These calculated values have been blurred a little, so none is exact

approximate HSE06 hybrid DFT run on hexagonal La₂O₃, Zr_La-V_O associate finished: ε(2−/3−) − Ev = 4.91 eV
approximate HSE06 hybrid DFT run on ordered Hf₀.₅Zr₀.₅O₂ [Pc], F_O-Sc_Hf associate, compositionally ordered alloy finished: ε(0/−) − Ev = 5.2 eV
approximate HSE06 hybrid DFT run on diamond cubic Si, Bi_Si-Zn_Si associate finished: ε(0/−) − Ev = 0 eV
approximate HSE06 hybrid DFT run on α-SnO [P4/nmm], interstitial H next to interstitial H finished: ε(2+/0) − Ev = 0.27 eV
approximate HSE06 hybrid DFT run on α-quartz SiO₂ [P3₂21], N_O-Fᵢ associate (remark: N_O–F_i can rearrange into a lower defect) finished: ε(+/0) − Ev = 1.88 eV
approximate HSE06 hybrid DFT run on 4H-SiC [P6₃mc], S_C-Nᵢ associate finished: ε(+/−) − Ev = 2.83 eV
approximate HSE06 hybrid DFT run on cubic Sc2O3 [Ia-3], vacancy of Sc next to interstitial H (remark: the host may rearrange around v_Sc–H_i(+2); the host may rearrange around v_Sc–H_i(+1)) finished: ε(2+/+) − Ev = 0.7 eV
approximate HSE06 hybrid DFT run on 2H-WSe₂, P_Se-V_W associate (remark: P_Se–v_W(+1) can rearrange into a lower defect; P_Se–v_W(0) can rearrange into a lower defect; P_Se–v_W can rearrange into a lower defect) finished: ε(+/0) − Ev = 0.07 eV
approximate HSE06 hybrid DFT run on monoclinic ZrO₂, C_O-Ti_Zr associate finished: ε(2+/2−) − Ev = 3.38 eV
approximate HSE06 hybrid DFT run on sphalerite ZnTe, Cl_Te-Cl_Te associate (remark: the host may rearrange around Cl_Te–Cl_Te(0)) finished: ε(2+/0) − Ev = 1.64 eV
approximate HSE06 hybrid DFT run on hafnon (HfSiO₄), F_O-P_Si associate finished: ε(2+/0) − Ev = 3.84 eV
approximate HSE06 hybrid DFT run on corundum (Al₂O₃), Ge_Al-Hᵢ associate finished: ε(0/−) − Ev = 5.57 eV
approximate HSE06 hybrid DFT run on beta-Ga2O3 [C2/m], Be on Ga's site next to Ge on Ga's site finished: ε(+/0) − Ev = 1 eV
approximate HSE06 hybrid DFT run on monoclinic HfO₂, In_Hf-Ta_Hf associate finished: ε(−/2−) − Ev = 5.36 eV
approximate HSE06 hybrid DFT run on h-BN [P6₃/mmc], O_N-O_N associate finished: ε(2+/+) − Ev = 3.18 eV
approximate HSE06 hybrid DFT run on α-CaF₂, V_Ca center (remark: the host may rearrange around v_Ca(0)) finished: ε(0/−) − Ev = 2.13 eV